{"formula": "a-Bi6Se35Te59", "xc": "ML-r2SCAN with HSE06's shift", "remark": "a learned potential made the glass; this method failed a lab check", "predicted optical gap E_opt from Tauc extrapolation [eV]": 0.64}